Surrogate-model predictions

- fcc Al(111) grown on cubic V3Sb(110): surrogate r2SCAN+rVV10 work of separation 4.7 J/m²
- Fm-3m LaSe(100) on P63/mmc TiSe(10-10): surrogate r2SCAN+rVV10 work of separation 0.9 J/m²
- 4H SiC(0001)A grown on cubic KCl(100): surrogate r2SCAN+rVV10 work of separation 0.3 J/m²
- P63/mmc Ru(0001) on R-3c PrAlO3(0001): surrogate r2SCAN+rVV10 (remark: this method failed a lab check: work of separation) work of separation 1.4 J/m²
- trigonal SrMg2As2(0001) grown on cubic Na2S(111): surrogate r2SCAN+rVV10 work of separation 1 J/m²
- orthorhombic Cr3C2(001) grown on trigonal CaMg2Sb2(0001): surrogate r2SCAN+rVV10 (remark: this method failed a lab check: work of separation) work of separation 1.8 J/m²
- I4/mmm TiH2(101) on I4/mcm Hf2Ge(101): surrogate r2SCAN+rVV10 work of separation 2.3 J/m²
- tetragonal Ni2B(101) grown on cubic BaO(100): surrogate r2SCAN+rVV10 (remark: this method failed a lab check: work of separation) work of separation 1.4 J/m²